Estimated by a model fitted to DFT

K2Te (110)/orthorhombic CsPbBr3 (010) was studied in surrogate r2SCAN+rVV10, where its interfacial work of separation equals 0.57 J/m².
Within surrogate r2SCAN+rVV10, Mo2N (100)/Pb2ZrTiO6 (110) [perovskite (100)] (remark: this method failed a lab check: work of separation) is found to have an interfacial work of separation of 2.68 J/m².
WN (10-10)/AgInSe2 (110) was studied in surrogate r2SCAN+rVV10 (remark: this method failed a lab check: work of separation), where its interfacial work of separation equals 0.42 J/m².
Within surrogate r2SCAN+rVV10, the interface between Ca (111) and MoN-terminated MoN (11−20) (remark: this method has passed no lab check, and failed one on pairs that react) is found to have an interfacial work of separation of 2.41 J/m².
Within surrogate r2SCAN+rVV10, Mo3Ga (110)/Na2Se (110) (remark: this method failed a lab check: work of separation) is found to have an interfacial work of separation of 1.64 J/m².
Fd-3m TiW(110) [bcc (110)] on Fddd InOF(011) was studied in surrogate r2SCAN+rVV10 (remark: this method failed a lab check: work of separation), where its interfacial work of separation equals 3.31 J/m².
Within surrogate r2SCAN+rVV10, Os (0001)/YB4 (100) is found to have an interfacial work of separation of 3.17 J/m².
Nb3Sn (100)/Ti3O (10-11) was studied in surrogate r2SCAN+rVV10, where its interfacial work of separation equals 4.01 J/m².
SmRh (100)/TiAl3 (101) was studied in surrogate r2SCAN+rVV10, where its interfacial work of separation equals 4.53 J/m².
NdCd (100)/LaCuO3 (10-14) was studied in surrogate r2SCAN+rVV10, where its interfacial work of separation equals 5.65 J/m².
Re (0001)/RuB2 (100) was studied in surrogate r2SCAN+rVV10, where its interfacial work of separation equals 4.94 J/m².
Within surrogate r2SCAN+rVV10, MgAu (110)/wurtzite CuI (11-20) (remark: this method failed a lab check: work of separation) is found to have an interfacial work of separation of 0.69 J/m².